Machine-learning estimates, not calculations

## sinoite (disilicon dinitride oxide), Niᵢ–Li_{Si}
estimated HSE06 results
remark: shallow levels aren't counted
(1-/2-) CTL above the VBM: 3.21 eV

## C (carbon) (Fd3̄m), Niᵢ–Be_{C}
surrogate HSE06 results
E_bind (positive = bound) for Be_{C}′′ + Niᵢ× ⇌ (Be_{C}-Niᵢ)′′: 0.92 eV

## zircon-type hafnium orthosilicate, diffusion of interstitial Mn, charge state 0
estimated r²SCAN results
migration barrier: 0.53 eV

## InGaZnO₄ (IGZO) (P2/m), Si_{Ga}–Re_{Ga}, an ordered alloy
ML-estimated HSE06 results
E_bind (positive = bound) for Fermi level in the middle of the gap: -0.78 eV

## alpha-germanium, Naᵢ–Sb_{Ge}
ML-predicted HSE06 results
E_bind (positive = bound) for Fermi level at the valence band maximum: -0.29 eV

## α-quartz SiO2 (P3221), interstitial Li next to interstitial N
ML-estimated HSE06 results
E_bind (positive = bound) for Liᵢ• + Nᵢ•• ⇌ (Liᵢ-Nᵢ)•••: -1.64 eV

## 2H-tungsten diselenide (P6₃/mmc), Va_{W}–Cu_{W}
surrogate HSE06 results
E_bind (positive = bound) for Cu_{W}′ + Va_{W}× ⇌ (Cu_{W}-Va_{W})′: 1.52 eV

## wurtzite gallium(III) nitride, Mo_{Ga}–Ca_{Ga}
ML-predicted HSE06 results
E_bind (positive = bound) for Ca_{Ga}′ + Mo_{Ga}• ⇌ (Ca_{Ga}-Mo_{Ga})×: 0.66 eV